The following values are all machine-learning estimates of the named functional's results, rather than calculations or measurements. Some random noise has been added.

The estimated DFT-HSE06 value of the attachment energy (one extra neutral interstitial joining a neutral cluster, positive if bound) for the complex formed when Na at an interstitial site joins a vacancy whose nearest neighbours include three Be in diamond-cubic Ge (Fd-3m) is 2.66 eV.
Based on estimated DFT-HSE06, the Eb for neutral pair from neutral constituents (positive if bound) for interstitial Cu next to interstitial Fe in zinc-blende SiGe (F-43m, an ordered alloy) is estimated at 0.8 eV.
We report the estimated DFT-HSE06 interstitial binding energy (relative to the existing neutral cluster and a distant neutral interstitial, positive if bound) for interstitial Hf attached to a complex of one vacancy and three Sn on adjoining lattice sites in diamond-cubic Ge (Fd-3m) as 2.0 eV.
Using estimated DFT-HSE06, we find that the E_bind for neutral pair from neutral constituents (> 0 is attractive) for chromium substituting for germanium paired with aluminum substituting for germanium in zinc-blende SiGe (F-43m, cubic, alloy in an ordered configuration) is 0.2 eV.
This section concerns the vacancy-centred Be4V cluster in diamond cubic Si (Fd-3m) after capturing the Co interstitial, whose trapping energy (energy released when the neutral cluster binds one more neutral interstitial) in estimated DFT-HSE06 is about 1.4 eV.
Based on estimated DFT-HSE06, the total binding energy (fully separated minus clustered, neutral charge states throughout) for a cluster of one Be and two Mg substituted next to a vacancy in diamond-cubic germanium is estimated at 3.4 eV.
For the neutral-interstitial binding energy of diamond cubic Si (Fd-3m) containing an extra Na atom between lattice sites attached to a single As2V defect, estimated DFT-HSE06 yields about 2.5 eV.
Turning to a nearest-neighbor Te_Si–Na_i pair in Si-I, the estimated DFT-HSE06 E_b (positive if bound) for neutral defects amounts to -0.1 eV.
Question: For Sb on Si's site next to interstitial S in diamond cubic Si (Fd-3m), what is the binding energy (positive if they attract) (between neutral defects) in estimated DFT-HSE06? Answer: 0.5 eV.
For the vanadium interstitial adjacent to the Zn interstitial in zinc-blende Si0.5Ge0.5 (F-43m, modeled as an ordered alloy), the pair binding energy (positive = bound) for neutral pair from neutral constituents expected from estimated DFT-HSE06 is 1.5 eV.
System: a defect pair of a W-for-Ge substitution and a Cu interstitial defect in zinc-blende Si$_{0.5}$Ge$_{0.5}$ (modeled as an ordered alloy); functional: estimated DFT-HSE06; binding energy of the complex (neutral defects, > 0 is attractive): 2.4 eV.
For Br on Ge's site next to interstitial Hf in diamond-cubic Ge (Fd-3m), the complex binding energy (positive if bound) for neutral defects at the estimated DFT-HSE06 level of theory is 2.54 eV.
The estimated DFT-HSE06 number for the trap binding energy (last interstitial only, all species neutral, positive if trapped) of a monovacancy with four Zn substituted in its first shell in diamond-cubic germanium (Fd-3m) after capturing the Zn_i defect is 3.0 eV.
The table lists the estimated DFT-HSE06 binding energy (positive = bound) for neutral pair from neutral constituents for the Hf(Ge)-Moᵢ complex in diamond-cubic Ge (Fd3̄m) as 1.50 eV.
